Estimated by a model fitted to DFT

Formula & Theory & Remark & Ideal work of separation [J/m²] \\
\hline
YTaO4(−111) with a RuAl(110) overlayer & surrogate r2SCAN+rVV10 & this method failed a lab check: a work of adhesion's change between two substrates & 1.19 \\
tetragonal PaAs2(001) deposited on monoclinic CuAl(001) & surrogate r2SCAN+rVV10 & - & 2.01 \\
LiYF4(101) with a Li(110) overlayer & surrogate r2SCAN+rVV10 & this method failed a lab check: a work of adhesion's change between two substrates & 0.73 \\
I-42m Cu2HgGeS4(110) on Fd-3m La2Zr2O7(110) & surrogate r2SCAN+rVV10 & - & 0.65 \\
orthorhombic Zr2Se(110) deposited on orthorhombic ScGe(010) & surrogate r2SCAN+rVV10 & - & 2.4 \\
Sc2Si2O7(110) with a Sb(0001) overlayer & surrogate r2SCAN+rVV10 & this method failed a lab check: a work of adhesion's change between two substrates & 0.29 \\
β-YSF(0001) deposited on cubic GaAs(111)A & surrogate r2SCAN+rVV10 & - & 0.89 \\
fcc Ag(100) deposited on tetragonal Bi2O2Te(112) & surrogate r2SCAN+rVV10 & this method failed a lab check: work of separation & 1.03 \\